| Compound | Theory | Remark | Electron barrier from the first layer into the second [eV] |
|---|---|---|---|
| BaZrO3–BaZr0.25Sn0.75O3 heterointerface, (001) orientation, at the in-plane lattice constant of SrTiO3 | an ML model of a dielectric-dependent hybrid + SOC | this method failed a lab check | -0.25 |
| La0.5Y0.5Al0.75Sc0.25O3–KTa0.75Nb0.25O3 heterointerface, (001) orientation, at the in-plane lattice constant of LaGa0.25Sc0.75O3 | an ML model of a dielectric-dependent hybrid + SOC | this method failed a lab check | -3.06 |
| β-Al0.25In0.5Ga1.25O3/β-In0.25Ga1.75O3 on β-Al1.25In0.5Ga0.25O3(−201) | an ML model of a dielectric-dependent hybrid + SOC | this method failed a lab check | -0.04 |
| YScO3/BiAl0.5Y0.5O3 on NdGaO3(001) | an ML model of a dielectric-dependent hybrid + SOC | this method failed a lab check | -2.64 |
| β-(Al0.375Ga0.625)2O3–β-AlGaO3 heterointerface, (010) orientation, at the in-plane lattice constant of β-Al0.75In0.5Ga0.75O3 | an ML model of a dielectric-dependent hybrid + SOC | this method failed a lab check | 0.30 |
| NaSbO3/CaSnO3 on PrScO3(001) | an ML model of a dielectric-dependent hybrid + SOC | this method failed a lab check | 1.69 |
| β-(Al0.25Ga0.75)2O3–β-(Al0.625Ga0.375)2O3 heterointerface, (001) orientation, at the in-plane lattice constant of β-Ga2O3 | an ML model of a dielectric-dependent hybrid + SOC | this method failed a lab check | 0.72 |
| β-(Al0.375Ga0.625)2O3–β-AlIn0.5Ga0.5O3 heterointerface, (−201) orientation, at the in-plane lattice constant of β-Al1.5Ga0.5O3 | an ML model of a dielectric-dependent hybrid + SOC | this method failed a lab check | -0.50 |
| LaAl0.5Sc0.5O3–Ba0.5Ca0.5SnO3 heterointerface, (001) orientation, at the in-plane lattice constant of K0.5Ag0.5TaO3 | an ML model of a dielectric-dependent hybrid + SOC | this method failed a lab check | -2.84 |
| SrZr0.5Ti0.5O3/BaHf0.75Sn0.25O3 on SrTiO3(001) | an ML model of a dielectric-dependent hybrid + SOC | this method failed a lab check | 1.42 |
| BaTiO3–PbHf0.5Ti0.5O3 heterointerface, (001) orientation, at the in-plane lattice constant of KTaO3 | an ML model of a dielectric-dependent hybrid + SOC | this method failed a lab check | 0.71 |
| β-(Al0.625Ga0.375)2O3–β-(Al0.75Ga0.25)2O3 heterointerface, (−201) orientation, at the in-plane lattice constant of β-Al1.5In0.25Ga0.25O3 | an ML model of a dielectric-dependent hybrid + SOC | this method failed a lab check | 0.19 |
| β-Ga2O3–β-AlGaO3 heterointerface, (001) orientation, at the in-plane lattice constant of β-Al0.5In0.25Ga1.25O3 | an ML model of a dielectric-dependent hybrid + SOC | this method failed a lab check | 0.89 |
| LaAl0.25Lu0.75O3–KTaO3 heterointerface, (001) orientation, at the in-plane lattice constant of Sr0.5Pb0.5SnO3 | an ML model of a dielectric-dependent hybrid + SOC | this method failed a lab check | -3.08 |
| Y0.5Bi0.5Ga0.25Lu0.75O3–Ba0.5Sr0.5HfO3 heterointerface, (001) orientation, at the in-plane lattice constant of LaSc0.25In0.75O3 | an ML model of a dielectric-dependent hybrid + SOC | this method failed a lab check | 0.58 |
| BaSnO3/Ba0.5Sr0.5HfO3 on BaSn0.5Ge0.5O3(001) | an ML model of a dielectric-dependent hybrid + SOC | this method failed a lab check | 2.68 |
| β-(Al0.125Ga0.875)2O3–β-Al0.75In0.5Ga0.75O3 heterointerface, (010) orientation, at the in-plane lattice constant of β-Al0.5Ga1.5O3 | an ML model of a dielectric-dependent hybrid + SOC | this method failed a lab check | -0.36 |
| β-(In0.25Ga0.75)2O3–β-Al1.5In0.25Ga0.25O3 heterointerface, (010) orientation, at the in-plane lattice constant of β-Al1.25Ga0.75O3 | an ML model of a dielectric-dependent hybrid + SOC | this method failed a lab check | 1.59 |
| PbZr0.75Sn0.25O3/NaNbO3 on NaNbO3(001) | an ML model of a dielectric-dependent hybrid + SOC | this method failed a lab check | -0.56 |
| Ba0.5Pb0.5SnO3–K0.5Ag0.5SbO3 heterointerface, (001) orientation, at the in-plane lattice constant of SrTiO3 | an ML model of a dielectric-dependent hybrid + SOC | this method failed a lab check | -1.91 |
| KNbO3/BiSc0.25In0.75O3 on PbSnO3(001) | an ML model of a dielectric-dependent hybrid + SOC | this method failed a lab check | 1.33 |
| β-AlIn0.25Ga0.75O3–β-(Al0.75Ga0.25)2O3 heterointerface, (010) orientation, at the in-plane lattice constant of β-Al0.25In0.25Ga1.5O3 | an ML model of a dielectric-dependent hybrid + SOC | this method failed a lab check | 0.80 |
| β-(Al0.25Ga0.75)2O3–β-Al0.5In0.25Ga1.25O3 heterointerface, (001) orientation, at the in-plane lattice constant of β-Al0.25Ga1.75O3 | an ML model of a dielectric-dependent hybrid + SOC | this method failed a lab check | -0.21 |
| PbTiO3/SrZrO3 on Ba0.5Pb0.5Sn0.5Ti0.5O3(001) | an ML model of a dielectric-dependent hybrid + SOC | this method failed a lab check | 2.02 |